orthorhombic LiSc2TaN4 (Fmm2) was studied in ML-HSE06, where its estimated energy gap equals 1.4 eV.

Within ML-HSE06, tetragonal La6SeO12 (P4/mbm) is found to have an estimated energy gap of 3.4 eV.

orthorhombic Fr2PbO3 (Cmcm) was studied in ML-HSE06, where its estimated energy gap equals 2.6 eV.

NH4Al8(PH4)I10 (P-4) was studied in ML-DD-RSH-CAM with spin-orbit coupling, where its estimated energy gap equals 4.2 eV.

Sr2Cu2AsP (P4322) was studied in ML-HSE06, where its estimated energy gap equals 0.7 eV.

Within ML-HSE06, monoclinic C9H8MgN2Cu6 (Cc) is found to have an estimated energy gap of 2.5 eV.

monoclinic BaMg3Be2BiSb7 (P21/m) was studied in ML-DD-RSH-CAM with spin-orbit coupling, where its estimated energy gap equals 0.4 eV.

Within ML-HSE06, Mn3VSe8 (R-3m) is found to have an estimated energy gap of 0.0 eV.

CrTa8Si7O32 (I-4) was studied in ML-PBE0, where its estimated energy gap equals 2.4 eV.

CsRe3Se4Cl2 (P21/m) was studied in ML-HSE06, where its estimated energy gap equals 2.3 eV.

Within ML-GW (G₀W₀@r2SCAN), monoclinic V2B2TeSe3 (C2) is found to have an estimated energy gap of 0.9 eV.

triclinic K5Ba14Sc3Tl24Sb6Te24 (P-1) was studied in ML-HSE06, where its estimated energy gap equals 0.9 eV.

monoclinic Dy6Pt2O (P21/c) was studied in ML-HSE06 (remark: 4f levels left out), where its estimated energy gap equals 0.0 eV.

Within ML-HSE06, trigonal Cr3In2GaCu6Se12 (P3m1) is found to have an estimated energy gap of 0.0 eV.

Within ML-GW (G₀W₀@r2SCAN), orthorhombic neodymium zirconate (Cmc21) (remark: 4f levels left out) is found to have an estimated energy gap of 6.1 eV.

Within ML-HSE06, Mg10PoTe7S2 (P3m1) is found to have an estimated energy gap of 1.9 eV.